Output of a DFT surrogate for possibly hypothetical materials

When the (0001) surface of Y3SbAs2 (P-3m1) is calculated with ML-r²SCAN+rVV10, the work function Φ is 4.45 eV. When the (310) face of La₄ZrBi₅ (I4/m) is calculated with ML-r²SCAN+rVV10, the work function Φ is 3.69 eV. When the (213̄0) face of K₅Mg₄In₆As₁₀ (P6₃mc) is calculated with ML-r2SCAN, the work function Φ is 3.63 eV. We ran ML-r2SCAN on the (0001) face of Zr₆OAs (R3̄) and found that its work function Φ is 4.00 eV.